| Formula | Symmetry | Functional | Absorptive part of the interband relative permittivity at 0.75 eV |
|---|---|---|---|
| La7Nb16N32 | No. 6 | ML-r²SCAN | 4.44 |
| Ba9Sr14Si6Rh7 | No. 166 | ML-r²SCAN | 24.1 |
| Mg7ZnIn12 | No. 2 | ML-r²SCAN | 120 |
| TiNbSe4 | No. 10 | ML-r2SCAN+rVV10 | 11.7 |
| SrLi3Ta | No. 221 | ML-r²SCAN | 32.3 |
| AgNi2GaSe4 | No. 187 | ML-r²SCAN | 14.8 |
| InRuO3 | No. 182 | ML-r²SCAN | 5.2 |
| ZnAu2SnS4 | I-4 | ML-r2SCAN+rVV10 | 4.17 |
| Y4Mn2InCu | No. 65 | ML-r²SCAN | 34.1 |
| La2Au3Be4Ga2 | No. 65 | ML-r²SCAN | 48.8 |
| Ba4Eu4Ag8TeCl8O7 | No. 99 | ML-r²SCAN | 1.11 |
| CaLaRh2P2 | No. 44 | ML-r²SCAN | 28.8 |
| CaLa5In6 | No. 10 | ML-r²SCAN | 34.5 |
| Al2IrPd8Rh3 | P63mc | ML-r²SCAN | 93 |
| La2ScMgO | No. 123 | ML-r²SCAN | 31.5 |
| ScV | No. 221 | ML-r²SCAN | 20.2 |